Surrogate-model predictions for real and hypothetical materials.

When a substitutional Al impurity in Ge (P6₃/mmc, No. 194) is calculated with ML-r2SCAN with HSE06 band edges (remark: further charges may be stable), the transition level above valence band (0/-1) is 0.0 eV.
When O incorporated on the Sb sublattice in Sr₅Al₂Sb₆ (Pnma, No. 62) is calculated with ML-r2SCAN+rVV10 with HSE06 band edges (remark: further charges may be stable), the transition level above valence band (0/-1) is 0.5 eV.
When a missing Mo atom in ordered W₀.₅Mo₀.₅S₄ (P1, No. 1) is calculated with ML-r2SCAN+rVV10 with HSE06 band edges (remark: further charges may be stable), the transition level above valence band (0/-1) is 0.8 eV.
When Mg incorporated on the Na sublattice in NaPbB₅O₉ (P2₁/c, No. 14) is calculated with ML-HSE06 hybrid DFT (remark: further charges may be stable), the transition level above valence band (0/-1) is 5.2 eV.